Machine-learning estimates for possibly hypothetical materials

InAs/In0.125Al0.875As0.8125P0.1875 interface grown on In0.5Ga0.5P(001)
functional: ML-HSE06 + spin-orbit coupling
remark: this method failed a lab check
valence-band offset (InAs minus In0.125Al0.875As0.8125P0.1875): 0.86 eV

SiGe (Ge content 59.375%)/Ge interface grown on Si0.75Ge0.25(001)
functional: ML-HSE06 + spin-orbit coupling
remark: this method failed a lab check
valence-band offset (Si0.40625Ge0.59375 minus Ge): -0.44 eV

InGaAs (In content 37.5%)/AlSb interface grown on In0.8125Ga0.1875P(110)
functional: ML-HSE06 + spin-orbit coupling
remark: this method failed a lab check
valence-band offset (In0.375Ga0.625As minus AlSb): -0.56 eV

In0.1875Al0.8125As0.3125Sb0.6875/In0.5Ga0.5As on In0.5Ga0.5As(001)
functional: ML-HSE06 + spin-orbit coupling
remark: this method failed a lab check
valence-band offset (In0.1875Al0.8125As0.3125Sb0.6875 minus In0.5Ga0.5As): 0.35 eV

GaSb/CdS0.25Se0.625Te0.125 interface grown on GaSb(001)
functional: ML-HSE06 + spin-orbit coupling
remark: this method failed a lab check
valence-band offset (GaSb minus CdS0.25Se0.625Te0.125): 1.31 eV

SiGe (Ge content 3.125%)/In0.1875Al0.25Ga0.5625As interface grown on GaAs(001)
functional: ML-HSE06 + spin-orbit coupling
remark: this method failed a lab check
valence-band offset (Si0.96875Ge0.03125 minus In0.1875Al0.25Ga0.5625As): -0.02 eV

Al0.0625Ga0.9375As0.4375Sb0.5625/InAsP (P content 37.5%) interface grown on AlAs(001)
functional: ML-HSE06 + spin-orbit coupling
remark: this method failed a lab check
valence-band offset (Al0.0625Ga0.9375As0.4375Sb0.5625 minus InAs0.625P0.375): 0.53 eV

Al0.6875Ga0.3125As0.6875P0.3125/Al0.1875Ga0.8125As0.125Sb0.875 interface grown on GaAs(001)
functional: ML-HSE06 + spin-orbit coupling
remark: this method failed a lab check
valence-band offset (Al0.6875Ga0.3125As0.6875P0.3125 minus Al0.1875Ga0.8125As0.125Sb0.875): -1.45 eV

Al0.25Ga0.75As0.6875P0.3125/InP interface grown on InAs(001)
functional: ML-HSE06 + spin-orbit coupling
remark: this method failed a lab check
valence-band offset (Al0.25Ga0.75As0.6875P0.3125 minus InP): 0.43 eV

AlAs/InAlP (In content 62.5%) interface grown on GaP(001)
functional: ML-HSE06 + spin-orbit coupling
remark: this method failed a lab check
valence-band offset (AlAs minus In0.625Al0.375P): 0.09 eV

GaP/Al0.25Ga0.75As0.0625P0.9375 interface grown on GaP(001)
functional: ML-HSE06 + spin-orbit coupling
remark: this method failed a lab check
valence-band offset (GaP minus Al0.25Ga0.75As0.0625P0.9375): 0.09 eV

In0.25Ga0.75As0.25Sb0.75/GaSb interface grown on In0.125Al0.875Sb(001)
functional: ML-HSE06 + spin-orbit coupling
remark: this method failed a lab check
valence-band offset (In0.25Ga0.75As0.25Sb0.75 minus GaSb): -0.06 eV